ML-r2SCAN predicts that TlMgF6 (P-1) (at 300 K) has an isochoric heat capacity of 2.69 MJ/(m³ K). ML-r2SCAN+rVV10 predicts that rhombohedral calcium iodide (CaI2) (R-3m) (absolute temperature 300 K) has an isochoric heat capacity of 0.99 MJ/(m³ K). ML-r2SCAN gives cubic RhSbSe (P2_13) (absolute temperature 300 K) an isochoric heat capacity of 1.93 MJ/(m³ K). ML-r2SCAN+U gives hexagonal Ca3Mn2PdO9 (calcium manganese palladium oxide) (P6_3/mmc) (absolute temperature 300 K) an isochoric heat capacity of 2.87 MJ/(m³ K). ML-r2SCAN gives monoclinic Be3Hg3Ir2O12 (beryllium mercury iridium oxide) (P2_1) (absolute temperature 300 K) an isochoric heat capacity of 2.69 MJ/(m³ K). ML-r2SCAN+rVV10 predicts that monoclinic AlZnInSe2S2 (Cm) (absolute temperature 300 K) has an isochoric heat capacity of 1.59 MJ/(m³ K). ML-r2SCAN+U predicts that tetragonal MnHg(AsO4)2 (I-4m2) (absolute temperature 300 K) has an isochoric heat capacity of 2.51 MJ/(m³ K). ML-r2SCAN gives BaGe7P12 (R-3) (at 300 K) an isochoric heat capacity of 1.64 MJ/(m³ K). ML-r2SCAN gives SrMgPF (P4/nmm) (at 300 K) an isochoric heat capacity of 1.88 MJ/(m³ K). ML-r2SCAN predicts that monoclinic lanthanum chromite (LaCrO3) (P2_1/c) (absolute temperature 300 K) has an isochoric heat capacity of 2.73 MJ/(m³ K). ML-r2SCAN gives tetragonal Ca2(C2)F2 (P4/nmm) (absolute temperature 300 K) an isochoric heat capacity of 2.39 MJ/(m³ K). ML-r2SCAN predicts that tetragonal Rb2NaAlF6 (rubidium sodium aluminum fluoride) (P42_12) (absolute temperature 300 K) has an isochoric heat capacity of 2.46 MJ/(m³ K). ML-r2SCAN gives rhombohedral RbTmO2 (rubidium thulium oxide) (R-3m) (absolute temperature 300 K) an isochoric heat capacity of 2.20 MJ/(m³ K). ML-r2SCAN predicts that monoclinic BiSc3S6 (bismuth scandium sulfide) (P2_1/m) (absolute temperature 300 K) has an isochoric heat capacity of 1.79 MJ/(m³ K). ML-r2SCAN+rVV10 gives orthorhombic CsTmZnTe3 (cesium thulium zinc telluride) (Cmcm) (absolute temperature 300 K) an isochoric heat capacity of 1.16 MJ/(m³ K). ML-r2SCAN gives monoclinic Sr2Y2O5 (strontium yttrium oxide) (C2/m) (absolute temperature 300 K) an isochoric heat capacity of 2.23 MJ/(m³ K). ML-r2SCAN predicts that rhombohedral RbBF6 (R-3) (absolute temperature 300 K) has an isochoric heat capacity of 2.10 MJ/(m³ K). ML-r2SCAN gives CaMgTi2CuF14 (C2/c) (at 300 K) an isochoric heat capacity of 2.59 MJ/(m³ K). ML-r2SCAN+U gives MgLa2O4 (Fd-3m) (at 300 K) an isochoric heat capacity of 2.15 MJ/(m³ K). ML-r2SCAN+rVV10 gives tetragonal NaTlF4 (sodium thallium fluoride) (I4_1/amd) (absolute temperature 300 K) an isochoric heat capacity of 2.81 MJ/(m³ K). ML-r2SCAN predicts that tetragonal Cd2PdO4 (cadmium palladium oxide) (P4_122) (absolute temperature 300 K) has an isochoric heat capacity of 2.54 MJ/(m³ K). ML-r2SCAN predicts that cubic NiGaCr4Se8 (nickel gallium chromium selenide) (F-43m) (absolute temperature 300 K) has an isochoric heat capacity of 1.90 MJ/(m³ K). ML-r2SCAN predicts that SrMg2CrN4 (P-1) (at 300 K) has an isochoric heat capacity of 2.30 MJ/(m³ K). ML-r2SCAN+U predicts that NiV(PO4)2 (P21/m) (at 300 K) has an isochoric heat capacity of 2.42 MJ/(m³ K). ML-r2SCAN+U predicts that orthorhombic Sc2MnO5 (scandium manganese oxide) (Pnma) (absolute temperature 300 K) has an isochoric heat capacity of 2.94 MJ/(m³ K). ML-r2SCAN gives cubic Cu3CdHf4O12 (copper cadmium hafnium oxide) (Im-3) (absolute temperature 300 K) an isochoric heat capacity of 2.88 MJ/(m³ K). ML-r2SCAN predicts that triclinic AcScS3 (actinium scandium sulfide) (P-1) (absolute temperature 300 K) has an isochoric heat capacity of 1.57 MJ/(m³ K). ML-r2SCAN predicts that LiNa2BN2 (P21) (at 300 K) has an isochoric heat capacity of 2.53 MJ/(m³ K). ML-r2SCAN predicts that tetragonal Ba4Ca2Gd4Ag2O13 (P4/nbm) (absolute temperature 300 K) has an isochoric heat capacity of 2.12 MJ/(m³ K). ML-r2SCAN predicts that monoclinic Ho2Te4O11 (C2/c) (absolute temperature 300 K) has an isochoric heat capacity of 2.27 MJ/(m³ K). ML-r2SCAN predicts that orthorhombic BaMg2CrN4 (barium magnesium chromium nitride) (Pmn2_1) (absolute temperature 300 K) has an isochoric heat capacity of 2.12 MJ/(m³ K). ML-r2SCAN+rVV10 predicts that Ga2TeS (P-3m1) (at 300 K) has an isochoric heat capacity of 1.46 MJ/(m³ K).